Estimates for ideal, clean interfaces

Task: estimate the estimated r²SCAN+rVV10 result for Pna2₁ ZnSiN₂(100) on P-3m1 CaZn₂As₂(10-11).
Answer: interface separation energy 1.1 J/m²

Task: estimate the estimated r²SCAN+rVV10 result for Rh(111) on Si-ended RuSi(111) (caesium chloride structure) (remark: this method has passed no lab check, and failed one on pairs that react).
Answer: work of interfacial separation per unit area 4.61 J/m²

Q: What does estimated r²SCAN+rVV10 give for Im-3m Ta(110) on C2/m Ga₂O₃(100) (remark: this method failed a lab check: work of separation)?
A: The interface separation energy is 2.08 J/m².

Q: What does estimated r²SCAN+rVV10 give for the interface between Ca(111) and MnP-type IrSi(011) (remark: this method has passed no lab check, and failed one on pairs that react)?
A: The work of interfacial separation per unit area is 2.72 J/m².

Q: What does estimated r²SCAN+rVV10 give for Pm-3m ScPd₃(110) on Pmmn RuB₂(110)?
A: The interface separation energy is 3.85 J/m².

Task: estimate the estimated r²SCAN+rVV10 result for Fm-3m Co2FeAl(110) on Pmn21 WTe2(001).
Answer: interface separation energy 1.12 J/m²

Q: What does estimated r²SCAN+rVV10 give for P2₁/c XeF₄(10-2) on Pm-3m KZnF₃(110)?
A: The interface separation energy is 0.65 J/m².

Q: What does estimated r²SCAN+rVV10 give for the interface between Ir(111) and tungsten carbide-type MoC(10−10) (remark: this method has passed no lab check, and failed one on pairs that react)?
A: The work of interfacial separation per unit area is 4.76 J/m².